{"formula": "Mg2Ir5Sb", "sg": "Pbam, No. 55", "xc": "ML-r²SCAN", "plasma frequency ωp [eV]": 2.91}
{"formula": "η-Ti3Cu3O", "case": "(Cu_Ti + Ti_Cu) defect complex, charge: 0", "xc": "ML-r²SCAN", "antisite pair formation energy (nearby sites) [eV]": 1.42}
{"formula": "MnPt(101) (P4/mmm) on a K3Sb(0001) (P63/mmc) substrate", "xc": "ML-r²SCAN+rVV10 with HSE06 band edges", "remark": "this method failed a lab check", "Schottky barrier to the conduction band [eV]": -0.16}
{"formula": "Cd2Al2S5", "sg": "P21, No. 4", "xc": "ML-r²SCANh", "static relative permittivity": 7.7}